ML estimates for known or invented materials (not calculations):

ML-r2SCAN gives Y9HfB21W2 (space group Cmcm, orthorhombic) a Drude plasma energy ħΩ_p of 2.01 eV.

ML-r2SCAN predicts that the Ir–Rh antisite pair in Co5RhIr4 (space group P-1, triclinic) (charge: 0) has a formation energy of a close antisite pair of -0.23 eV.

ML-r2SCAN predicts that Ge9Re4O3 (space group P63/mmc) has a modulus of rigidity of 88 GPa.

ML-HSE06 gives NdTmO2Te (space group I4mm, tetragonal) (remark: 4f levels left out) a predicted energy gap of 2.13 eV.

ML-r2SCAN gives Ca6ZnRu2O12 (space group C2/m) (at 300 K) an isotopically pure κph of 2.63 W m-1 K-1.

ML-r²SCAN+D3 predicts that a-Ga–Ge–Sb–Se (11 at.% Ga, 41 at.% Ge, 25 at.% Sb and 23 at.% Se) (remark: a learned potential made the glass) has a ΔE_form of -0.11 eV per atom.

ML-r²SCAN+rVV10 with HSE06 band edges gives rhodium incorporated on the magnesium sublattice in Mg2CdTe3 (space group Cc, monoclinic) (remark: further charges may be stable) an E(0/1-) - E_VBM of 1.61 eV.

ML-r²SCAN and r²SCAN+rVV10 predicts that LiPaSn2S5 (space group Cmc21) has a high-frequency dielectric constant of 8.4.

ML-r2SCAN predicts that Cu2InAlSe3S (space group P1) has an ion-clamped dielectric constant (r²SCAN) of 8.1.

ML-r2SCAN gives Cs3RbHf2O6 (space group P-1, triclinic) an ion-clamped dielectric constant (r²SCAN) of 3.09.

ML-r2SCAN gives MgTlRhO4 (space group Pc) a high-frequency dielectric constant of 8.3.

ML-r²SCAN+rVV10 with HSE06 band edges predicts that W(110) on GeO2(110) (rutile structure) has an n-SBH of 0.77 eV.

ML-r2SCAN predicts that amorphous Si58La31Sr11 oxide (remark: a learned potential made the glass) has a ΔE_form of -3.25 eV per atom.

ML-r2SCAN gives C12H13NO3 (space group P21, monoclinic) a bulk modulus B of 11.6 GPa.

ML-r2SCAN gives CaPd2Si2 (space group I4mm, tetragonal) an intrinsic resistivity at 300 K of 18.5 micro-ohm cm.

ML-r²SCAN+rVV10 gives ZnSr2La2YTe6 (space group P-3m1, trigonal) a bulk modulus B of 42.8 GPa.